ML-r²SCAN+rVV10 predicts that Co(0001) deposited on CoSi(001) (remark: this method failed a lab check) has an interface separation energy of 3.87 J/m².
ML-r²SCAN+rVV10 gives Pt(001) deposited on YF<sub>3</sub>(001) (remark: this method failed a lab check) an interface separation energy of 0.71 J/m².
ML-r²SCAN+rVV10 gives Y(0001) deposited on LaScO<sub>3</sub>(010) (remark: this method failed a lab check) an interface separation energy of 2.43 J/m².
ML-r²SCAN+rVV10 gives Cu(001) on SrVO3(110) (cubic perovskite structure) (remark: this method failed a lab check) an interface separation energy of 1.14 J/m².